Approximate values from a learned model (not first-principles results):

[ML-DFT-r2SCAN] Al3Sn2Sr [Cmcm, orthorhombic]: solar absorptance of an opaque sample = 33.0 %
[ML-DFT-r2SCAN] ZrTiNb2 [F-43m]: solar absorptance of an opaque sample = 35.8 %